Surrogate-model predictions

Compound; Space group; Case; Theory; Remark; Result
cubic diamond (C); -; Bi_C-S_C; estimated HSE06 hybrid DFT; -; binding energy Eb (isolated defects minus complex) for neutral defects 2.62 eV
alpha-quartz GeO2; P3121; Sc on Ge's site next to Sc on Ge's site; estimated HSE06 hybrid DFT; -; binding energy Eb (isolated defects minus complex) for (Sc_Ge–Sc_Ge)^• from Sc_Ge^× + Sc_Ge^• 1.7 eV
diamond cubic Si; -; As_Si-Li_i; estimated HSE06 hybrid DFT; -; binding energy Eb (isolated defects minus complex) for EF = Ev + Eg/2 -0.47 eV
cubic Y2O3; Ia-3; O on Y's site next to Sc on Y's site; ML-estimated HSE06 hybrid DFT; shallow levels aren't counted; (2+/+) thermodynamic transition level above the valence band edge 0.93 eV
β-Ga2O3; C2/m; vacancy-mediated La diffusion on the Ga sublattice, q=-3; ML-predicted HSE06 hybrid DFT; -; migration barrier 2.29 eV
ZnTe; F-43m; vanadium migration by the interstitial mechanism, zinc-blende, charge +2; ML-predicted HSE06 hybrid DFT; -; migration barrier 1.3 eV
β-Si3N4; P6_3/m; Nb_Si-V_Si; ML-predicted HSE06 hybrid DFT; shallow levels aren't counted; (3-/4-) thermodynamic transition level above the valence band edge 4.96 eV
hcp Ti; P6_3/mmc; vacancy-mediated Sb diffusion on the Ti sublattice; surrogate r2SCAN meta-GGA; -; migration barrier 0.75 eV